compound & space group & case & method & remark & result \\
\hline
Cr in Pt at 500 K & - & - & ML-r²SCAN & - & grain boundary segregation free energy 0.06 eV \\
tungsten-germanium-boron glass (60 at.% W, 6 at.% Ge and 34 at.% B) & - & - & ML-r²SCAN & a learned potential made the glass & density 15.62 g cm⁻³ \\
tetragonal As4CdGe2Mg & No. 121 & (001) surface plane & ML-r2SCAN+rVV10 & - & surface energy 0.79 J m-2 \\
monoclinic Al9CaSi36Zr24 & No. 3 & - & ML-r²SCAN & - & bulk modulus K 130 GPa \\
Pm-3m NiAl(111) on F-43m ScPdSb(110) & - & - & ML-r2SCAN+rVV10 with HSE06 band edges & this method failed a lab check & Φ_Bn 0.43 eV \\
Sr3Zr10In2Ge10O46 & R3m & - & ML-PBEsol & - & bulk modulus K 172 GPa \\
orthorhombic Be3Cl2F4 & No. 38 & (011) surface plane & ML-r2SCAN+rVV10 & - & surface energy 0.43 J m-2 \\
Ru & P63/mmc & dilute V solute & ML-r²SCAN & - & ΔH_sol (elemental solute reference) -0.66 eV \\
C13H14Br2Ru & C2/c & - & ML-r2SCAN+rVV10 & - & average electron effective mass 5.3 m_0 \\
Cu(001) on BaF2(110) (fluorite structure) & - & - & ML-r2SCAN+rVV10 with HSE06 band edges & - & Φ_Bn 3.67 eV \\
trigonal NPTi & No. 156 & - & ML-r²SCAN & - & ΔE_f -1.08 eV atom⁻¹ \\
trigonal Ba2O2STeZn2 & No. 156 & - & ML-r²SCAN & - & average electron effective mass 0.28 m_0 \\
Pmmn Cu3Ge(100) on P63/mmc WSe2(0001) & - & - & ML-r2SCAN+rVV10 & this method failed a lab check & work of separation per unit area 0.46 J m-2 \\
Cu2ZnSiTe4(001)/Mo2N(001) & - & - & ML-r2SCAN+rVV10 & this method failed a lab check & work of separation per unit area 1.73 J m-2 \\
triclinic C26H28O2Cl4 & No. 2 & - & ML-r2SCAN+rVV10 & - & hole effective mass m_p* 8.9 m_0 \\
cubic AgF6Fr2Sc & No. 225 & - & ML-r2SCAN+rVV10 & - & ΔE_f -3.23 eV atom⁻¹ \\